Neural-network predictions for possibly hypothetical materials (not simulated directly):

ML-DFT (r2SCAN) run on glassy Si-Ta-Y-O (cation ratio Si:Ta:Y = 85:9:6) (remark: a learned potential made the glass) finished: formation energy = -2.97 eV/atom
ML-r²SCAN+D3 run on glassy Se-As-Sb-S (12 at.% As, 10 at.% Sb and 9 at.% S, balance Se) (remark: a learned potential made the glass) finished: predicted gap without tail states = 1.39 eV
ML-DFT (r2SCAN) run on Sc₃GaSe₄S₂ in C2/c, monoclinic, temperature: 300 finished: mean lattice thermal conductivity with one isotope of each element at 300 K by the Boltzmann equation in r2SCAN = 2.68 W/(m K)
ML-RPBE run on Tl3La2AcS6 in P21, (10-1) surface finished: adsorption energy of Cl by RPBE = -0.20 eV
ML-r²SCAN+rVV10 with HSE06 band edges run on BiNbO₄ (100) contacted by Al (100) (remark: this method failed a lab check) finished: electron barrier = 0.75 eV
ML-DFT (r2SCAN) run on La2NdIn7Te2W in P-4m2 finished: plasma frequency = 3.17 eV
ML-DFT-PBEsol run on FePd₅ in P-62m, hexagonal finished: phonon-limited resistivity at 300 K = 8.5 μΩ cm
ML-HSE06 + SOC run on Ga₀.₉₃₇₅In₀.₀₆₂₅N/Al₀.₆₈₇₅In₀.₃₁₂₅N heterojunction (substrate: Al₀.₀₆₂₅Ga₀.₉₃₇₅N(0001)) (remark: this method failed a lab check) finished: electron barrier from the first layer into the second = -0.04 eV